ML estimates for possibly hypothetical materials (not simulated directly):

Calculations on K2RuBrCl5 (#14) with ML-HSE06 yield an estimated band gap of 1.7 eV.